Estimated by a model fitted to DFT

ML-estimated HSE gives phosphorus at the gallium position neighboring manganese at the gallium position (PGa–MnGa) in wurtzite gallium mononitride [P63mc] a pair binding energy (energy released on pairing) for Mn_Ga′ + P_Ga^•• ⇌ (Mn_Ga-P_Ga)^• of 1.15 eV. ML-predicted HSE gives F on O's site next to interstitial N in rutile SnO2 [P42/mnm] a pair binding energy (energy released on pairing) for F_O^• + N_i^• ⇌ (F_O-N_i)^•• of -0.24 eV. ML-predicted HSE predicts that a nitrogen interstitial neighboring a chlorine interstitial (N_i–Cl_i) in rock-salt magnesium monoxide (remark: shallow levels aren't counted) has a trap level E_t − E_v (3+/2+) of 0.22 eV. ML-predicted HSE predicts that a nitrogen vacancy neighboring hafnium at the silicon position (VN–HfSi) in beta-trisilicon tetranitride [P63/m] (remark: shallow levels aren't counted) has a trap level E_t − E_v (3+/+) of 0.44 eV. ML-estimated HSE gives zinc at the silicon position neighboring phosphorus at the silicon position (ZnSi–PSi) in 4H-carborundum [P63mc] a pair binding energy (energy released on pairing) for P_Si^• + Zn_Si′′ ⇌ (P_Si-Zn_Si)′ of 0.99 eV. ML-HSE predicts that an oxygen interstitial neighboring molybdenum at the gallium position (O_i–Mo_Ga) in cubic gallium(III) antimonide has a pair binding energy (energy released on pairing) for Mo_Ga′ + O_i^× ⇌ (Mo_Ga-O_i)′ of 0.21 eV. estimated HSE predicts that Ga on Si's site next to Pd on Si's site in diamond cubic Si [Fd-3m] has a pair binding energy (energy released on pairing) for E_F at the VBM of 1.2 eV. estimated HSE predicts that fluorine at the oxygen position neighboring carbon at the aluminum position (FO–CAl) in θ-aluminum(III) oxide has a pair binding energy (energy released on pairing) for E_F at the CBM of 3.12 eV. ML-estimated HSE gives B on Be's site next to B on Be's site in wurtzite BeO [P63mc] (remark: shallow levels aren't counted) a trap level E_t − E_v (3-/4-) of 8.9 eV. ML-predicted HSE predicts that molybdenum at the lanthanum position neighboring gallium at the lanthanum position (MoLa–GaLa) in A-lanthanum sesquioxide has a pair binding energy (energy released on pairing) for Ga_La′′ + Mo_La′ ⇌ (Ga_La-Mo_La)′′′ of 0.27 eV. ML-estimated HSE gives the oxygen self-interstitial neighboring aluminum at the hafnium position (O_i–Al_Hf) in monoclinic hafnium(IV) oxide (remark: shallow levels aren't counted) a trap depth E_c − E_t (2+/+) of 5.31 eV. ML-HSE gives Na on Zr's site next to Nb on Zr's site in monoclinic ZrO2 [P21/c] a pair binding energy (energy released on pairing) for Na_Zr′ + Nb_Zr^• ⇌ (Na_Zr-Nb_Zr)^× of 0.38 eV.